AlRbF4 [Pnma], (001) face, from the bulk band edges / ML-HSE06 / E_vac − E_VBM: 9.0 eV
C19H12BrN [P-6m2], (11-21) face, from the bulk band edges / ML-HSE06 / E_vac − E_VBM: 5.7 eV
PbSrRu2O6 [P63/mmc], (10-10) surface, from the bulk band edges / ML-r2SCAN+U / E_vac − E_VBM: 4.3 eV
ZnSb [Pbca], (010) face, from the bulk band edges / ML-r2SCAN / E_vac − E_VBM: 4.5 eV
ScMg2SbO6 [R3], (11-23) face, from the bulk band edges / ML-HSE06 / E_vac − E_VBM: 8.1 eV
MgSe2O7 [P-1], (001) surface, from the bulk band edges / ML-r2SCAN / E_vac − E_VBM: 9.3 eV
ZnGd2O4 [C2/m], (100) face, from the bulk band edges / ML-r2SCAN / E_vac − E_VBM: 6.3 eV
Rb3AsF6 [R3], (11-23) surface, from the bulk band edges / ML-HSE06 / E_vac − E_VBM: 6.2 eV
NiTiN2 [Pna21], (100) surface, from the bulk band edges / ML-HSE06 / E_vac − E_VBM: 4.9 eV
LiPrCr2O8 [P4/nnc], (211) surface, from the bulk band edges / ML-r2SCAN (remark: 4f levels left out) / E_vac − E_VBM: 8.0 eV
hexagonal MnLiBO3, (10-10) face, from the bulk band edges / ML-r2SCAN+U / E_vac − E_VBM: 4.7 eV
Ni2NaK3Se2S2 [Cmc21], (100) face, from the bulk band edges / ML-HSE06 / E_vac − E_VBM: 4.1 eV
BaSrBO3F [Cm], (010) face, from the bulk band edges / ML-HSE06 / E_vac − E_VBM: 6.2 eV
PdZnF6 [R-3], (0001) face, from the bulk band edges / ML-r2SCAN+U / E_vac − E_VBM: 10.7 eV
Ba6CaSnB6O18 [R-3], (3-1-21) face, from the bulk band edges / ML-HSE06 / E_vac − E_VBM: 6.5 eV
PdZn15Te15 [Pmm2], (010) face, from the bulk band edges / ML-r2SCAN / E_vac − E_VBM: 4.9 eV
Rb3GaF6 [Fm-3m], (331) surface, from the bulk band edges / ML-r2SCAN / E_vac − E_VBM: 7.3 eV
Ga2Ba3O6 [I4/mmm], (112) face, from the bulk band edges / ML-HSE06 / E_vac − E_VBM: 4.4 eV
C16H12Cl2OS [P21], (010) face, from the bulk band edges / ML-r2SCAN+rVV10 / E_vac − E_VBM: 5.3 eV
BeLa2Ca5SrO10 [C2/m], (131) face, from the bulk band edges / ML-r2SCAN / E_vac − E_VBM: 4.2 eV
OsLa6O12 [R-3], (10-11) face, from the bulk band edges / ML-HSE06 / E_vac − E_VBM: 5.1 eV
CoLaBaTe3 [Cmcm], (001) face, from the bulk band edges / ML-r2SCAN+rVV10 / E_vac − E_VBM: 4.3 eV
Zn4Sr6GeN8 [P-1], (001) face, from the bulk band edges / ML-r2SCAN / E_vac − E_VBM: 2.5 eV
PdS2O5 [C2/c], (100) face, from the bulk band edges / ML-HSE06 / E_vac − E_VBM: 6.8 eV
ULiF6 [R-3], (0001) face, from the bulk band edges / ML-r2SCAN+U / E_vac − E_VBM: 8.5 eV
Si2Se3Te [P-1], (100) face, from the bulk band edges / ML-r2SCAN+rVV10 / E_vac − E_VBM: 5.7 eV
Ca3MgGe2O8 [P21/c], (101) surface, from the bulk band edges / ML-r2SCAN / E_vac − E_VBM: 5.7 eV
Hf3Ba2O8 [C2/m], (021) face, from the bulk band edges / ML-HSE06 / E_vac − E_VBM: 6.7 eV
VTa3Ba10O20 [R-3], (01-12) face, from the bulk band edges / ML-HSE06 / E_vac − E_VBM: 3.7 eV
BeKB3Se6 [Pna21], (110) face, from the bulk band edges / ML-HSE06 / E_vac − E_VBM: 6.0 eV
InAgSeS [Cc], (20-3) face, from the bulk band edges / ML-r2SCAN / E_vac − E_VBM: 5.7 eV
In2Mn2O7 [P-1], (10-1) face, from the bulk band edges / ML-r2SCAN / E_vac − E_VBM: 6.5 eV